- monoclinic Er3CrS6 (P2/c), P substitutional on Cr (PCr): ML-r²SCAN+rVV10 with HSE06 band edges (remark: further charges may be stable; 4f levels left out) acceptor ionization energy (0/-) 1.52 eV
- amorphous ZrO2 with a largely disordered BeRh metal gate: ML-DFT-r2SCAN (remark: a learned potential made the glass; this method failed a lab check) effective workfunction Φ_eff 4.14 eV
- Nb6CoGa (Pm-3), (211) surface: ML-DFT-r2SCAN work function Φ 3.92 eV
- MoTe2(0001) [P63/mmc]/Ti2AlN(0001) [P63/mmc] interface, coincidence cell 2: ML-r²SCAN+rVV10 (remark: this method failed a lab check) work of separation (WoS) 1.82 J/m^2
- tetragonal Sr2Nb4Co2O15 (P4/nbm): ML-DFT-r2SCAN average linear thermal expansivity at T = 300 K 7.6 ppm/K
- Ca2La2Si2O9 (P21/c): ML-DFT-r2SCAN formation enthalpy -3.48 eV atom⁻¹
- monoclinic Sc2O3 (scandium oxide) (C2/m), Na interstitial defect (Na_i), at the defect's most favorable μ limit: ML-r²SCAN with HSE06 band edges (remark: further charges may be stable) defect formation energy with E_F halfway between the VBM and CBM 1.37 eV
- tetragonal Ag2ZnSnS4 (silver zinc tin sulfide) (I-4), vanadium substitutional on Sn: ML-DD-RSH-CAM (remark: further charges may be stable) acceptor ionization energy (0/-) 0.94 eV
- rhombohedral SrHgI4 (R3m): ML-r²SCAN+rVV10, averaged at 300 K average hole effective mass 1.40 m₀
- triclinic Ca12TaV7O32 (P1): ML-DFT-r2SCAN formation enthalpy -3.15 eV atom⁻¹
- Rh(001) on Mo-ended MoC(0001) (tungsten carbide structure): ML-r²SCAN+rVV10 (remark: this method failed a lab check) interfacial cleavage energy 5.89 J/m^2
- In0.3125Ga0.6875As/In0.5Al0.1875Ga0.3125P on GaAs(001): ML-HSE06 + spin-orbit coupling (remark: this method failed a lab check) conduction-band edge of In0.5Al0.1875Ga0.3125P above that of In0.3125Ga0.6875As 0.58 eV
- tetragonal Ca4P2Te (I-42d), (100) slab: ML-r²SCAN+rVV10 E_vac − E_VBM 4.32 eV
- KNb0.5Ta0.5O3/KNb0.75Ta0.25O3, (001) orientation, at the in-plane lattice constant of KTa0.25Nb0.75O3: an ML model of a dielectric-dependent hybrid + spin-orbit coupling (remark: this method failed a lab check) conduction-band edge of KTa0.25Nb0.75O3 above that of KTa0.5Nb0.5O3 -0.21 eV
- Pm-3m MgPd(110) on Fm-3m Ba2MgWO6(110): ML-r²SCAN+rVV10 with HSE06 band edges (remark: this method failed a lab check) electron Schottky barrier 0.40 eV
- monoclinic Sr5Si2N6 (C2/c), N monovacancy (VN): ML-DFT-HSE06 (remark: further charges may be stable) (+/0) defect level above the top of the valence band 2.49 eV
- hexagonal NbNi4MoAs4Ru4 (P63mc): ML-DFT-r2SCAN bulk modulus 222 GPa
- amorphous Sb77Ti16Be7 oxynitride with 14% N: ML-DFT-r2SCAN (remark: a learned potential made the glass) formation energy per atom -1.76 eV atom⁻¹
- triclinic Y6AlGe (P-1): ML-DFT-HSE06 predicted band gap 0.00 eV
- orthorhombic LiMgInSe3 (C2221), neutral Li monovacancy (VLi), Li-rich chemical potentials: ML-r²SCAN+rVV10 formation energy 3.59 eV
- amorphous Ge61Si31Li8 oxide: ML-r²SCAN+rVV10 (remark: a learned potential made the glass) dens. 3.25 g/cc
- orthorhombic Ta3Mn (Immm): ML-DFT-r2SCAN ħω_p 5.43 eV
- interface between Yb3Si5 and AlAs(110): ML-DFT-r2SCAN interfacial energy per unit area (γ_int) 0.22 J/m^2
- amorphous Al2O3 with a crystalline WYC2 metal gate: ML-DFT-r2SCAN (remark: a learned potential made the glass) unrelaxed W_ad 2.52 J/m^2
- rhombohedral La3YO6 (R-3), F substitutional on O (FO): ML-DFT-HSE06 (remark: further charges may be stable) (+/0) defect level above the top of the valence band 5.05 eV
- triclinic ErY2CuO6 (P1): ML-DFT-r2SCAN electron effective mass 5.8 m₀
- orthorhombic BaYAgTe3 (Cmcm), Co substitutional on Y (CoY): ML-DFT-HSE06 (remark: further charges may be stable) acceptor ionization energy (0/-) 0.00 eV
- Sc3TiCu3Ge8Ir (Cmcm), Sc migration by the vacancy mechanism, path: the easiest: ML-r²SCAN on a learned potential's paths diffusion barrier 2.17 eV
- triclinic SrCdAl2O5 (P-1): ML-r²SCANh ε_inf 3.08
- β-Al0.25In0.25Ga1.5O3/β-Ga1.75In0.25O3, (010) orientation, at the in-plane lattice constant of β-Al0.5In0.25Ga1.25O3: an ML model of a dielectric-dependent hybrid + spin-orbit coupling (remark: this method failed a lab check) valence-band edge of β-Al0.25In0.25Ga1.5O3 above that of β-In0.25Ga1.75O3 0.05 eV
- hexagonal Cr2GaC (chromium gallium carbide) (P63/mmc): ML-PBEsol + spin-orbit coupling electrical resistivity at 300 K 53 micro-ohm cm
- orthorhombic Ge3As11 (Pca21): ML-DFT-r2SCAN static dielectric constant 11.9